monoclinic C5H11Br [No. 14] by ML-r2SCAN with spin–orbit coupling => spin-splitting coefficient α for conduction electrons 0.0000 eV Å
orthorhombic Rb2CdGeSe4 [No. 70] by ML-r2SCAN with spin–orbit coupling => spin-splitting coefficient α for conduction electrons 0.0000 eV Å
monoclinic C4H16In2N2Ge2Se7 [No. 15] by ML-r2SCAN with spin–orbit coupling => spin-splitting coefficient α for conduction electrons 0.0000 eV Å
triclinic C12H44I6Br6O4 [No. 2] by ML-r2SCAN with spin–orbit coupling => spin-splitting coefficient α for conduction electrons 0.0000 eV Å